Surrogate-model predictions

We ran ML-r2SCAN+rVV10 on a hexagonal Hf(0001)/cubic LaZn(100) junction and found that its W_sep is 2.9 J/m^2.

When a tetragonal Ni₃P(110)/orthorhombic TaNi₃(001) junction is calculated with ML-r2SCAN+rVV10, the W_sep is 3.5 J/m^2.

When an orthorhombic Mo₂C(101)/scheelite-type HfGeO₄(112) junction is calculated with ML-r2SCAN+rVV10 (remark: this method failed a lab check: work of separation), the W_sep is 2.6 J/m^2.

We ran ML-r2SCAN+rVV10 on Fm-3m Pt(110) on P-421c Pd4S(100) and found that its W_sep is 3.6 J/m^2.

When a cubic LaS(100)/monoclinic Ni₅Ge₃(100) junction is calculated with ML-r2SCAN+rVV10, the W_sep is 2.1 J/m^2.

When a CrB-type TaB(111)/orthorhombic BeSiN₂(100) junction is calculated with ML-r2SCAN+rVV10 (remark: this method failed a lab check: work of separation), the W_sep is 2.6 J/m^2.

We ran ML-r2SCAN+rVV10 on a tetragonal Zr₂Ni(101)/cubic TaC(100) junction and found that its W_sep is 3.3 J/m^2.

When a rock-salt TbAs(100)/cubic C(111) junction is calculated with ML-r2SCAN+rVV10 (remark: this method failed a lab check: work of separation), the W_sep is 2.9 J/m^2.